{"formula": "InSb₀.₉₃₇₅P₀.₀₆₂₅/GaSb heterojunction, coherently strained to (001)-oriented Zn₀.₁₈₇₅Cd₀.₈₁₂₅Te", "xc": "ML-HSE06 with spin–orbit coupling", "remark": "this method failed a lab check", "conduction band offset (GaSb relative to InP₀.₀₆₂₅Sb₀.₉₃₇₅) [eV]": 0.11}
{"formula": "melt-quenched amorphous In₂O₃-Al₂O₃-Ga₂O₃-SiO₂ (molar ratio 65.4:19.2:7.7:7.7)", "xc": "ML-r2SCAN+rVV10", "remark": "a learned potential made the glass", "volumetric mass density [g cm⁻³]": 5.95}
{"formula": "SrZn4O5", "sg": "Cmm2", "case": "(010) surface", "xc": "an ML model of the study of adsorption in HSE06 (starting from r2SCAN's structures)", "hybrid-DFT (HSE06) adsorption energy for *F [eV]": 0.83}
{"formula": "Na₄Pa₃NpN₈", "sg": "Pbcm", "xc": "ML-DFT-r2SCAN", "formation energy per atom [eV per atom]": -1.35}
{"formula": "In0.9375Ga0.0625As/ZnTe on In0.125Al0.875Sb(001)", "xc": "ML-HSE06 with spin–orbit coupling", "remark": "this method failed a lab check", "valence band offset (In₀.₉₃₇₅Ga₀.₀₆₂₅As relative to ZnTe) [eV]": 0.14}
{"formula": "CaAgP", "sg": "P4/nmm", "case": "Ca vacancy defect (Vac_Ca), in the growth that favours it most", "xc": "ML-r2SCAN+rVV10 with HSE06 band edges", "remark": "further charges may be stable", "ΔHf (EF = E_VBM + Eg/2) [eV]": 0.83}
{"formula": "Ba2Sr4Ca5", "sg": "C2/m", "xc": "ML-DFT-r2SCAN", "shear modulus μ [GPa]": 6.3}
{"formula": "melt-quenched amorphous Si₀.₉₁Hf₀.₀₉ON₀.₆₇", "xc": "ML-r2SCAN+rVV10", "remark": "a learned potential made the glass", "volumetric mass density [g cm⁻³]": 3.27}
{"formula": "TiSn₃O₈ (111) surface", "sg": "Cmmm", "xc": "ML-DFT-r2SCAN", "γ_surf [J/m²]": 1.42}
{"formula": "CoPSe", "sg": "Pnma", "xc": "ML-DFT-PBEsol", "formation energy per atom [eV per atom]": -0.53}
{"formula": "NiSb₂Se₄", "sg": "C2/m", "case": "Se self-interstitial (Seᵢ), in the growth that favours it most", "xc": "ML-r2SCAN with HSE06 band edges", "remark": "further charges may be stable", "ΔHf (EF = E_VBM + Eg/2) [eV]": 1.28}
{"formula": "In₀.₁₈₇₅Ga₀.₈₁₂₅As₀.₁₈₇₅Sb₀.₈₁₂₅/Ga₀.₁₂₅In₀.₈₇₅As heterojunction, coherently strained to (001)-oriented InAs₀.₇₅Sb₀.₂₅", "xc": "ML-HSE06 with spin–orbit coupling", "remark": "this method failed a lab check", "conduction band offset (In₀.₈₇₅Ga₀.₁₂₅As relative to In₀.₁₈₇₅Ga₀.₈₁₂₅As₀.₁₈₇₅Sb₀.₈₁₂₅) [eV]": -0.55}
{"formula": "Ra2NiSb2", "sg": "P63/mmc", "xc": "ML-DFT-r2SCAN", "estimated band gap Eg [eV]": 0.00}
{"formula": "CaSi/H-terminated diamond(001) contact", "xc": "ML-r2SCAN with HSE06 band edges", "remark": "this method failed a lab check", "n-type Schottky barrier height [eV]": 3.25}
{"formula": "melt-quenched amorphous TiO₂-Y₂O₃ (molar ratio 90.7:9.3)", "xc": "ML-r2SCAN+rVV10", "remark": "a learned potential made the glass", "formation energy E_f [eV per atom]": -3.43}
{"formula": "In2Ga3N5", "sg": "C2", "case": "interstitial Ga", "xc": "ML-DFT-HSE06", "remark": "further charges may be stable", "(+/0) level relative to the valence band maximum [eV]": 1.73}
{"formula": "NaPb₂(BSe₄)Se₂", "sg": "P1", "xc": "ML-DFT-r2SCAN", "effective mass of electrons [m_0]": 0.59}
{"formula": "barium thioaluminate (BaAl₂S₄)", "sg": "Ama2", "xc": "ML-DFT-r2SCAN", "εs": 8.6}
{"formula": "hexagonal Mg(0001)/trigonal Ba₅Ta₄O₁₅(0001) interface", "xc": "ML-r2SCAN+rVV10 with HSE06 band edges", "remark": "this method failed a lab check", "n-type Schottky barrier height [eV]": 0.44}
{"formula": "monolayer SnSe on Ti3C2Cl2", "xc": "ML-r2SCAN+rVV10 with HSE06 band edges", "remark": "this method failed a lab check", "n-type Schottky barrier height [eV]": 1.31}
{"formula": "CaNdAlO4", "sg": "Cmcm", "case": "O migration by the vacancy mechanism, charge: -2, path: the easiest", "xc": "ML-r2SCAN on a learned potential's paths", "migration barrier Em [eV]": 0.60}
{"formula": "ZnP5", "sg": "P4/m", "xc": "ML-DFT-r2SCAN", "ħω_p [eV]": 3.20}
{"formula": "amorphous Ga0.8Ti0.2O1.6 on GaN", "xc": "ML-r2SCAN with hybrid band edges", "remark": "a learned potential made the glass; this method failed a lab check", "ΔEc (barrier for electrons) [eV]": 0.94}
{"formula": "LiScSiGeO₆", "sg": "P2₁/c", "xc": "ML-r2SCAN+U and HSE06", "clamped-ion dielectric permittivity ε(∞)": 2.98}